Surrogate-model predictions for materials that may not exist (not first-principles results):

ordered BaIn₀.₇₅Ga₀.₂₅(010) surface (#25) by ML-RPBE => DFT-RPBE adsorption energy E_ads of H -0.3 eV
PdSb₂As(001) surface (#99) by ML-r2SCAN => H adsorption energy (r2SCAN) 0.3 eV
Pd₅Pt₄As(001) surface (#123) by ML-r2SCAN => H adsorption energy (r2SCAN) -0.5 eV
SrYAlN(132) surface (#63) by ML-RPBE => DFT-RPBE adsorption energy E_ads of N -1.3 eV
Ge₃SiTe₅(101̄2) surface (#147) by ML-RPBE => ΔE_ads(H₂O) at the RPBE level -0.3 eV
TlSr₂LaO₄(102) surface (#123) by an ML model of the study of adsorption in HSE06 (starting from r2SCAN's structures) => energy of hydrogen adsorption with the Heyd–Scuseria–Ernzerhof (HSE06) functional 0.1 eV
CaNi₇Si₃(001) surface (#129) by ML-RPBE => DFT-RPBE adsorption energy E_ads of N -0.3 eV
Sc₄SeO₂(0001) surface (#166) by an ML model of the study of adsorption in HSE06+D4 (starting from r2SCAN's structures) => HSE06+D4 adsorption energy of oxygen -3.6 eV
Hf₃S₄(100) surface (#12) by ML-BEEF-vdW, on RPBE's structures => energy of adsorption Ead of hydrogen at the BEEF-vdW level -0.4 eV
La₃Ga₂Al₉(001) surface (#71) by ML-RPBE => DFT-RPBE adsorption energy E_ads of O -1.6 eV
Pt₂TaSi(101̄2) surface (#194) by ML-RPBE => DFT-RPBE adsorption energy E_ads of O -1.4 eV
MgTi₂O₅(110) surface (#63) by an ML model of the study of adsorption in HSE06+D4 (starting from r2SCAN's structures) => HSE06+D4 adsorption energy of fluorine 1.2 eV
Zr3GaN (Cmcm), (130) surface by ML-RPBE => DFT-RPBE adsorption energy E_ads of H -1.2 eV
ordered W₀.₅Mo₁.₅N₃(001) surface (#12) by ML-RPBE => DFT-RPBE adsorption energy E_ads of H -0.8 eV
Nb3Ru5 (Im-3m), (321) surface by ML-BEEF-vdW, on RPBE's structures => BEEF-vdW adsorption energy of OOH 1.9 eV
LuTi3BiN4 (P-3m1), (01-12) surface by ML-RPBE => DFT-RPBE adsorption energy E_ads of H -0.3 eV